Estimated by a model fitted to DFT

Compound, Method, Remark, Work of interfacial separation [J/m^2]
P63/mmc PtSb(10-10) on Fm-3m Na2S(110), ML-estimated r2SCAN+rVV10, this method failed a lab check: work of separation, 0.53